Surrogate-model predictions for materials that may not exist (not calculations).

Formula, Functional, Remark, Barrier height ΦBn [eV]
c-BN(001) covered by BaSi, ML-r2SCAN with HSE06 band edges, this method failed a lab check, 2.9